{"formula": "a-Si–Sb–S (40 at.% Si, 24 at.% Sb and 36 at.% S)", "xc": "ML-r²SCAN+rVV10", "remark": "a learned potential made the glass", "formation energy [eV/atom]": -0.2}
{"formula": "cubic LaMg(100) with an orthorhombic YGe(111) overlayer", "xc": "ML-r²SCAN+rVV10", "remark": "this method failed a lab check", "work of separation [J/m²]": 1.7}